# Neural-network predictions

With ML-r2SCAN with HSE06 band edges, we obtain for Nb5Si3 deposited on SiGe(110) (remark: this method failed a lab check) a barrier height ΦBn of 0.58 eV.
With ML-DFT (r2SCAN), we obtain for triclinic Al2MoO5 (space group P-1) a static dielectric constant of 14.7.
With ML-DFT (r2SCAN), we obtain for Pb3Hf5Si8O32 (space group P-4m2) (temperature: 300) a κL (avg., isotopically pure, 300 K, r2SCAN-BTE) of 5.6 W/(m·K).
Calculations on tetragonal SrFeAsO (space group I-4m2) with ML-DFT (r2SCAN) yield a plasma frequency of 1.28 eV.
Calculations on the (0001) surface plane of trigonal NiPo2 (space group P-3m1) with ML-RPBE yield a RPBE adsorption energy of H of 0.59 eV.
With ML-DFT (r2SCAN), we obtain for the (116) surface plane of tetragonal Y9Sc3Mn4Pt12W4 (space group P4/mmm) an E_surf of 1.62 J/m2.
With ML-DFT (r2SCAN), we obtain for orthorhombic SrMn3S4 (space group Pma2) an estimated energy band gap of 1.95 eV.
With ML-DFT (r2SCAN), we obtain for Nb4GaPb2C2 (space group P63/mmc) an estimated energy band gap of 0.00 eV.
Calculations on non-crystalline Ge11S63Te26 with ML-r2SCAN+rVV10 (remark: a learned potential made the glass) yield a modulus of elasticity in tension of 14.5 GPa.
With ML-DFT (r2SCAN), we obtain for trigonal Cs3ScV2O8 (space group P-3m1) a static dielectric constant of 13.4.
With ML-DFT (r2SCAN), we obtain for orthorhombic SiAs2O7 (space group C222) an effective mass of a hole (m*h) of 3.8 m0.
Calculations on tetragonal Al2SbAs (space group P-4m2) with ML-r2SCAN+rVV10, quasi-harmonic to first order yield a mean linear thermal expansion coefficient at 300 K from r2SCAN of 4.4 ×10⁻⁶ K⁻¹.
With ML-DFT (r2SCAN), we obtain for tetragonal LaZnBi2PdO8 (space group P4/mmm) an electrical resistivity at 300 K of 69 micro-ohm cm.
Calculations on the (001) surface of CH5B9F5Cs (space group P4/nmm) (from the bulk band edges) with ML-hybrid DFT (HSE06) yield an E_vac − E_VBM of 7.04 eV.
Calculations on Li6Zn6SbO4(AsO4)5 (space group P1) with ML-r2SCAN and HSE06 yield a static dielectric constant of 7.4.
Calculations on monoclinic Cs3Mg3ZnSb3O13 (space group P2_1/c) with ML-hybrid DFT (HSE06) yield an estimated energy band gap of 4.26 eV.
With ML-DFT (r2SCAN), we obtain for monoclinic ZnIn3Sn (space group P2_1/c) a plasma frequency of 5.77 eV.
Calculations on non-crystalline As23Ge9Se57Si11 with ML-r2SCAN+D3 (remark: a learned potential made the glass) yield a formation energy per atom of -0.16 eV/atom.
Calculations on non-crystalline Ge37S22Sb7Si16Te18 with an ML model of a learned potential yield a density of 4.03 g/cm3.
With ML-r2SCAN+rVV10, we obtain for the (201) surface plane of tetragonal KMg2Si2 (space group P4/nmm) a work function Φ of 2.96 eV.
Calculations on monoclinic YAg2BiSe4 (space group P2/m) with ML-DFT (r2SCAN) yield a κL (avg., isotopically pure, 300 K, r2SCAN-BTE) of 0.72 W/(m·K).
Calculations on ErAu on BAs(001) with ML-DFT (r2SCAN) yield an interfacial energy per unit area (γ_int) of -0.04 J/m2.
Calculations on the dilute limit of Al doping in tetragonal Ga (gallium) (space group I4/mmm) with ML-DFT (r2SCAN) yield a heat of solution ΔH_sol from the pure element of 0.26 eV.
With ML-DD-RSH-CAM, we obtain for the N vacancy (V(N)) in tetragonal CsBC4N4 (space group I4_1/a) (remark: further charges may be stable) a (0/+1) CTL above the VBM of 5.20 eV.